Neural-network predictions for known or invented materials (not calculations).

| crystal | space group | functional | elastic stiffness constant C13 [GPa] |
|---|---|---|---|
| Sr3MgOs2O9 | Pmmn | ML-DFT (r2SCAN) | 100 |
| MgIrBiO6 | P-31c | ML-DFT (r2SCAN) | 69 |
| CsMgPO4 | P21/c | ML-DFT (r2SCAN) | 29 |
| CeNbSi | P4/nmm | ML-DFT (r2SCAN) | 46 |